Learned estimates of DFT results (not first-principles results)

Compound, Theory, d_min (film–substrate) [Å]
R-3m CdCl2(0001) on Im-3m Ta(111), ML-r2SCAN+rVV10, 2.53
"Fm-3m Cs2SnCl6(100) on Fm-3m Cu(100), fit 2", ML-r2SCAN+rVV10, 2.52
MgSiN2(010) (Pna2_1)/CuCl(110) (F-43m), ML-r2SCAN+rVV10, 1.83
TiSi2(010) (Cmcm)/Ga2O3(100) (C2/m), ML-r2SCAN+rVV10, 2.01